compound & symmetry & theory & binding energy per atom relative to free atoms (SOC included) [eV/atom] \\
\hline
Tl6Ge2O7 & P-3, #147 & ML-DFT (r2SCAN) & 3.7 \\
Sr2YIn2Bi4 & C2/m, #12 & ML-r²SCAN+rVV10 & 3.0 \\
TiHf4N4 & I4/m, #87 & ML-DFT (r2SCAN) & 7.0 \\
SrY2Sb2 & P4/mbm, #127 & ML-r²SCAN+rVV10 & 4.3 \\